Surrogate-model predictions

Compound	Case	Functional	Remark	Transition level above valence band (+1/0) [eV]
4H-SiC	complex of a Bi_C substitution and a Mg_Si substitution	surrogate HSE06	shallow levels aren't counted	0.88